Machine-learning estimates, not calculations

FeAl6(001) [Cmcm]/YGa2(11-20) [P6/mmm] by ML-predicted r²SCAN+rVV10 -> work of separation 2.39 J/m²
SrHg(110) [Pm-3m]/CuBr(110) [F-43m] by ML-predicted r²SCAN+rVV10 (remark: this method failed a lab check: work of separation) -> work of separation 1.28 J/m²
Cs2HgO2(101) [I4/mmm]/SrCuAs(11-20) [P63/mmc] by ML-predicted r²SCAN+rVV10 -> work of separation 0.9 J/m²
YCo5(10-10) [P6/mmm]/TmMg(100) [Pm-3m] by ML-predicted r²SCAN+rVV10 -> work of separation 3.77 J/m²
CaZn2As2(10-11) [P-3m1]/Cu3VS4(110) [P-43m] by ML-predicted r²SCAN+rVV10 -> work of separation 0.86 J/m²
W2C(111) [Pbcn]/Ag3AsS4(010) [Pmn21] by ML-predicted r²SCAN+rVV10 (remark: this method failed a lab check: work of separation) -> work of separation 2.56 J/m²
Pd(001) deposited on Al2SiO5(001) (andalusite type) by ML-predicted r²SCAN+rVV10 (remark: this method failed a lab check: a work of adhesion's change between two substrates) -> work of separation 1.02 J/m²
ZrPtGe(001) [Pnma]/LaNi2(111) [Fd-3m] by ML-predicted r²SCAN+rVV10 -> work of separation 2.74 J/m²
PrCd(100) [Pm-3m]/Sr4P2O(001) [I4/mmm] by ML-predicted r²SCAN+rVV10 (remark: this method failed a lab check: work of separation) -> work of separation 1.07 J/m²
AgAlS2(101) [I-42d]/ScF3(110) [Pm-3m] by ML-predicted r²SCAN+rVV10 -> work of separation 1.04 J/m²
Au(110) [Fm-3m]/LaOBr(001) [P4/nmm] by ML-predicted r²SCAN+rVV10 (remark: this method failed a lab check: work of separation) -> work of separation 0.45 J/m²
P4/mmm NbIr(100) on R-3m KDyS2(10-14) by ML-predicted r²SCAN+rVV10 (remark: this method failed a lab check: work of separation) -> work of separation 1.84 J/m²
SrNb4O6(001) [P4/mmm]/YZn(100) [Pm-3m] by ML-predicted r²SCAN+rVV10 -> work of separation 1.91 J/m²
Ni2In3(0001) [P-3m1]/Pb(111) [Fm-3m] by ML-predicted r²SCAN+rVV10 -> work of separation 1.42 J/m²
NbTe4(110) [P4/mcc]/YbSi2(10-11) [P6/mmm] by ML-predicted r²SCAN+rVV10 -> work of separation 0.68 J/m²
SrCu2O2(100) [I41/amd]/PbO(100) [Pbcm] by ML-predicted r²SCAN+rVV10 -> work of separation 0.56 J/m²